ML-r2SCAN+rVV10 gives Sb(PoO3)Ag (Pnma, orthorhombic) an elastic constant (C12) of 31 GPa.

ML-r2SCAN+U and HSE06 predicts that Sr6Ni5O15 (R32, rhombohedral) has an elastic constant (C12) of 73 GPa.

ML-DFT (r2SCAN) predicts that La2H10Pb3C14O19 (C2/c, monoclinic) has an elastic constant (C12) of 26 GPa.

ML-r2SCAN+rVV10 predicts that Y4PtAuSe2 (P4mm, tetragonal) has an elastic constant (C12) of 62 GPa.

ML-r2SCAN and PBEsol+U gives Ca6Rh(CN2)2N3 (P21212, orthorhombic) an elastic constant (C12) of 49 GPa.

ML-DFT (r2SCAN) predicts that Sc2MgSn3 (C2/c) has an elastic constant (C12) of 46 GPa.

ML-r2SCAN+U predicts that GaTiMoS6 (P42nm, tetragonal) has an elastic constant (C12) of 47 GPa.

ML-DFT (r2SCAN) gives ZnPd3 (Pm-3m) an elastic constant (C12) of 157 GPa.

ML-r2SCAN+rVV10 predicts that Zr4Ga2S (C2/m, monoclinic) has an elastic constant (C12) of 100 GPa.

ML-DFT (r2SCAN) predicts that Sc2Au8Ga (Immm, orthorhombic) has an elastic constant (C12) of 109 GPa.

ML-DFT (r2SCAN) gives MnZn (P4/mmm) an elastic constant (C12) of 47 GPa.

ML-DFT (r2SCAN) predicts that Hf4NiAlC2 (P-6m2, hexagonal) has an elastic constant (C12) of 94 GPa.

ML-DFT (r2SCAN) gives Tm3Al3Fe6Ag3Pt2 (Pnma, orthorhombic) an elastic constant (C12) of 83 GPa.

ML-r2SCAN+U gives Ca2InWO6 (C2/m, monoclinic) an elastic constant (C12) of 97 GPa.

ML-DFT (r2SCAN) gives Hf3Fe3Ge2Si (P-62m) an elastic constant (C12) of 86 GPa.

ML-DFT (r2SCAN) predicts that YInO3 (P63/mmc, hexagonal) has an elastic constant (C12) of 135 GPa.

ML-r2SCAN+rVV10 predicts that AgSnTeBi4 (Imma) has an elastic constant (C12) of 38 GPa.

ML-r2SCAN+rVV10 and r2SCAN gives SrFe3Se4 (Pm, monoclinic) an elastic constant (C12) of 29 GPa.

ML-DFT (r2SCAN) predicts that YPdGe3 (Cmmm, orthorhombic) has an elastic constant (C12) of 65 GPa.

ML-DFT (r2SCAN) predicts that Hf2V2Zn3 (P6/mmm, hexagonal) has an elastic constant (C12) of 71 GPa.

ML-DFT (r2SCAN) gives Sr4Nb2VZnAs6 (I4/mmm, tetragonal) an elastic constant (C12) of 43 GPa.

ML-DFT (r2SCAN) predicts that Sc15GaGe2Ir12Pt3 (P-62m, hexagonal) has an elastic constant (C12) of 127 GPa.

ML-DFT (r2SCAN) predicts that Ba2Ag2GaF12 (P-1, triclinic) has an elastic constant (C12) of 39 GPa.

ML-DFT (r2SCAN) predicts that Mn4Ni2Sb13As (C222, orthorhombic) has an elastic constant (C12) of 33 GPa.